{"compound": "P-3m1 ZrS2(0001) on P-3m1 MgO2H2(0001)", "method": "ML-r2SCAN+rVV10 with HSE06 band edges", "VBM of ZrS2 relative to MgO2H2 [eV]": -0.6}